Values estimated by a neural network (not simulated directly).

compound; symmetry; functional; static dielectric constant κ
trigonal Cs₃As₂Cl₉; #164; ML-r2SCAN and r2SCAN+rVV10; 11.0
RbLuS2; P3m1; ML-r2SCAN+rVV10; 10.9
trigonal SrPa₂O₆; #164; ML-r2SCAN+rVV10; 21.8
monoclinic Li₄Ca₃Ag₂As₄S₁₂; #8; ML-r2SCAN meta-GGA; 12.9
trigonal SnSb₄Te₆S; #164; ML-r2SCAN and r2SCAN+rVV10; 198
Ba4Zn3F14; P-62m; ML-r2SCAN meta-GGA; 11.4
rhombohedral BaC₂O₂N₂; #167; ML-r2SCAN meta-GGA; 8.0
Fr2PbFeF6; Fm-3m; ML-r2SCAN+U and HSE06; 14.7
Bi2SO5; P-1; ML-r2SCAN and r2SCAN+rVV10; 32.1
rhombohedral KRb₂Hf₆P₉Se₁₂O₂₄; #167; ML-r2SCAN meta-GGA; 8.3
monoclinic K₃GdSc₂O₆; #12; ML-r2SCAN meta-GGA; 16.4
LuAl8Ga8B15As16P16; P1; ML-r2SCAN meta-GGA; 11.6